# Estimates from a network trained on simulations for possibly hypothetical materials (not simulated directly)

Compound & Theory & Remark & Interfacial work of separation [J/m²] \\
\hline
cubic SrS(100) deposited on B3 BeTe(110) & ML-r2SCAN+rVV10 & this method failed a lab check & 0.25 \\
cubic V$_{3}$Sb(111) deposited on monoclinic Zn$_{2}$V$_{2}$O$_{7}$(021) & ML-r2SCAN+rVV10 & this method failed a lab check & 3.22 \\
cubic ZnAl$_{2}$O$_{4}$(100) deposited on zircon-type ZrSiO$_{4}$(110) & ML-r2SCAN+rVV10 & this method failed a lab check & 2.44 \\
hexagonal TaS$_{2}$(0001) deposited on B1 TbTe(100) & ML-r2SCAN+rVV10 & this method failed a lab check & 1.79 \\
cubic TiN(100) deposited on rhombohedral LaAlO$_{3}$(01$\bar{1}$2) & ML-r2SCAN+rVV10 & this method failed a lab check & 1.14 \\
tetragonal NbPd$_{3}$(112) deposited on cubic NaF(100) & ML-r2SCAN+rVV10 & this method failed a lab check & 0.59 \\
P-3m1 PtSe2(0001) on Aea2 Si2CN4(100) & ML-r2SCAN+rVV10 & this method failed a lab check & 0.28 \\
cubic AuZn(100) deposited on cubic Si(100) & ML-r2SCAN+rVV10 & this method failed a lab check & 2.48 \\
I-42d ZnSiAs2(110) on P-4m2 In2AsP(100) [zincblende (110)] & ML-r2SCAN+rVV10 & this method failed a lab check & 1.15 \\
cubic BeSe(110) deposited on rhombohedral MoS$_{2}$(0001) & ML-r2SCAN+rVV10 & this method failed a lab check & 0.23 \\
tetragonal TiH$_{2}$(101) deposited on monoclinic HfZrO$_{4}$(102) [ferroelectric hafnia (210)] & ML-r2SCAN+rVV10 & this method failed a lab check & 1.30 \\
cubic Pd$_{3}$Sn(100) deposited on monoclinic ZrO$_{2}$(110) & ML-r2SCAN+rVV10 & this method failed a lab check & 1.46 \\
CaF2-type NiSi$_{2}$(110) deposited on hexagonal WSe$_{2}$(0001) & ML-r2SCAN+rVV10 & this method failed a lab check & 0.37 \\
hexagonal La(0001) deposited on hexagonal PbI$_{2}$(0001) [4H polytype] & ML-r2SCAN+rVV10 & this method failed a lab check & 1.20 \\
tetragonal LaOBr(001) deposited on hexagonal AlN(11$\bar{2}$0) & ML-r2SCAN+rVV10 & this method failed a lab check & 0.41 \\
cubic YMg(100) deposited on hexagonal MoSe$_{2}$(0001) & ML-r2SCAN+rVV10 & this method failed a lab check & 1.46 \\
trigonal AgScSe$_{2}$(0001) deposited on cubic SiGe(110) & ML-r2SCAN+rVV10 & this method failed a lab check & 1.07 \\
orthorhombic ScGe$_{2}$(021) deposited on monoclinic Cu$_{2}$GeSe$_{3}$(010) & ML-r2SCAN+rVV10 & this method failed a lab check & 1.18 \\
orthorhombic SrH$_{2}$(001) deposited on cubic RuSe$_{2}$(100) & ML-r2SCAN+rVV10 & this method failed a lab check & 1.03 \\
hexagonal YB$_{2}$(11$\bar{2}$0) deposited on tetragonal AgAlSe$_{2}$(101) & ML-r2SCAN+rVV10 & this method failed a lab check & 1.74 \\
hexagonal Mg(0001) deposited on fcc Cu(110) & ML-r2SCAN+rVV10 & this method failed a lab check & 2.39 \\
tetragonal CuAlS$_{2}$(101) deposited on orthorhombic LaOS(111) & ML-r2SCAN+rVV10 & this method failed a lab check & 0.87 \\
monoclinic Li$_{3}$TaO$_{4}$(001) deposited on rhombohedral NaHoS$_{2}$(10$\bar{1}$4) & ML-r2SCAN+rVV10 & this method failed a lab check & 0.95 \\
3C-Ag(111) deposited on cubic NiAl(110) & ML-r2SCAN+rVV10 & this method failed a lab check & 2.43 \\